Surrogate-model predictions for materials that may not exist (not simulated directly)

When the lead zirconate/Ba0.5Ca0.5Zr0.25Hf0.75O3 heterojunction on a (001) Ba0.5Pb0.5SnO3 substrate is calculated with an ML model of a dielectric-dependent hybrid+SOC (remark: this method failed a lab check), the conduction band offset (second layer relative to the first layer) is 1.2 eV. We ran ML-r2SCAN on orthorhombic Sc3CuAl3 [Imm2, No. 44] and found that its modulus of rigidity is 55 GPa.